Estimates for ideal, clean interfaces

{"compound": "platinum manganese (001) deposited on technetium(0001)", "method": "ML-estimated r²SCAN+rVV10", "work of separation [J/m²]": 4.59}